Compound  Space group  Functional  Plasma frequency [eV]
La2RuAg intermetallic  Amm2, orthorhombic  ML-DFT (r2SCAN)  3.5